Predictions of a model fitted to DFT for materials that may not exist (not calculations):

Compound & Symmetry & Case & Functional & Remark & Result \\
\hline
Be2GaPN4 & Pc & (210) surface & ML-r2SCAN meta-GGA & - & ionization energy 5.93 eV \\
MnCoAs & Pnma & Co vacancy migration, path: the easiest & ML-r2SCAN on a learned potential's paths & - & migration barrier 1.63 eV \\
sodium sulfide & Fm-3m & F-for-S substitution (FS) & ML-r2SCAN with HSE06 band edges & further charges may be stable & transition level above valence band (+1/0) 2.96 eV \\
MoS2(0001) (R3m)/BiVO4(010) (C2/c) heterointerface & - & - & ML-r2SCAN+rVV10 with HSE06 band edges & - & valence offset (film less substrate) 2.00 eV \\
Ra2PaAmO6 & Fm-3m & - & ML-HSE06 hybrid DFT & - & electronic permittivity 4.08 \\
Ta2AsS10 & P21212 & - & ML-HSE06 hybrid DFT & - & estimated band gap 1.92 eV \\
Si0.3125Ge0.59375Sn0.09375/SiGe (65.625% Ge) heterostructure, (001) orientation, at the in-plane lattice constant of Si0.25Ge0.75 & - & - & ML-HSE06 + spin-orbit coupling & this method failed a lab check & electron barrier from the first layer into the second -0.07 eV \\
monolayer GaSe supported on Mo(100) & - & - & ML-r2SCAN+rVV10 & - & unrelaxed work of separation 4.06 J/m² \\
a-Ti16.8Al13.9Si5O64.3 & - & - & ML-r2SCAN meta-GGA & a learned potential made the glass & formation energy -3.01 eV/atom \\
Cu2Ge2MoTe5 & P1 & (011) surface & ML-r2SCAN+rVV10 & - & work function 4.89 eV \\
Y4Ge2Sb & I-42d & - & ML-r2SCAN meta-GGA & - & shear modulus 38.0 GPa \\
Al4O3(AsO4)2 (1-11) & P-1 & from the bulk band edges & ML-HSE06 hybrid DFT & - & ionization energy 9.06 eV \\
NaBa3SiS3 & Pban & vacant Si site (VSi) & ML-r2SCAN with HSE06 band edges & further charges may be stable & transition level above valence band (0/-1) 1.28 eV \\
InGaAs (25% In)/In0.625Al0.375As0.875P0.125 heterostructure, (110) orientation, at the in-plane lattice constant of AlAs0.4375P0.5625 & - & - & ML-HSE06 + spin-orbit coupling & this method failed a lab check & hole barrier from the first layer into the second 0.13 eV \\
amorphous gallium-germanium-silicon-tellurium-selenium (9 at.% Ga, 20 at.% Ge, 32 at.% Si, 34 at.% Te and 5 at.% Se) & - & - & an ML model of a learned potential & - & density 4.51 g/cm³ \\
YHfSn (001) & P4/nmm & - & an ML model of the study of adsorption in HSE06 (starting from r2SCAN's structures) & - & adsorption energy of H by HSE06 -0.02 eV \\
Y4Te5Po (001) & C2/m & - & ML-r2SCAN+rVV10 & - & surface energy 0.47 J/m² \\
Nb(110) on TiSi2(001) (C54 structure) & - & - & ML-r2SCAN+rVV10 & this method failed a lab check & work of separation 4.31 J/m² \\
LiPaTe2 (13-1) & C2/c & - & ML-r2SCAN meta-GGA & - & surface energy 0.44 J/m² \\
monolayer BiOBr supported on Cd(0001) & - & - & ML-r2SCAN+rVV10 & - & unrelaxed work of separation 0.33 J/m² \\
GdSb2 (10-11) & P6/mmm & - & ML-RPBE & - & adsorption energy of S by RPBE -0.89 eV \\
SrCu2GaF8 & P-1 & - & ML-r2SCAN meta-GGA & - & plasma frequency 0.69 eV \\
KTa0.5Sb0.5O3/NaNb0.5Sb0.5O3 heterostructure, (001) orientation, at the in-plane lattice constant of K0.5Ag0.5Nb0.75Sb0.25O3 & - & - & an ML model of a dielectric-dependent hybrid + spin-orbit coupling & this method failed a lab check & electron barrier from the first layer into the second -0.57 eV \\
Mg7GeV15O31(OH) & P1 & - & ML-r2SCAN+U & - & bulk modulus 161 GPa \\
monolayer BiOI on RuO2(110) & - & - & ML-r2SCAN+rVV10 & - & unrelaxed work of separation 0.39 J/m² \\
BiGeTe2 & R-3m & - & ML-r2SCAN+rVV10, from the Fermi surface & - & mean plasma frequency 7.69 eV \\
NaSiAsS4 & Ama2 & - & ML-PBEsol+U & - & static dielectric constant 8.6 \\
Sr3Cu deposited on amorphous ZrO2 & - & - & ML-r2SCAN meta-GGA & a learned potential made the glass & unrelaxed work of separation 2.88 J/m² \\
amorphous bismuth-indium-germanium-antimony (28 at.% Bi, 9 at.% In, 14 at.% Ge and 49 at.% Sb) & - & - & ML-r2SCAN meta-GGA & a learned potential made the glass & static dielectric constant 36.2 \\
ZrGeSiO6 & P312 & - & ML-r2SCAN meta-GGA & - & electronic permittivity 4.15 \\
Zn3GaAlSe6 & Pm & - & ML-r2SCAN meta-GGA & - & electronic permittivity by r2SCAN 6.12 \\
zinc diselenide & Pa-3 & - & ML-r2SCAN+rVV10 & - & formation energy -0.42 eV per atom \\